# Surrogate-model predictions for real and hypothetical materials (not first-principles results)

We ran ML-r²SCAN+rVV10 on Zr32.4La7.1O30.2N30.2 glass (remark: a learned potential made the glass) and found that its average number of nearest neighbors per cation is 5.91.
We ran ML-r2SCAN meta-GGA on Pt3SrCa (Cmcm) and found that its smallest principal plasma frequency is 2.06 eV.
We ran ML-r2SCAN meta-GGA on monoclinic Ce3USi3Pt7 (P21/c) and found that its reflectivity at the dip wavelength is 41.6 %.
We ran ML-r2SCAN meta-GGA on CaSi4AgPd10 (Immm) and found that its best-axis ρλ is 17.0 ×10⁻¹⁶ Ω m².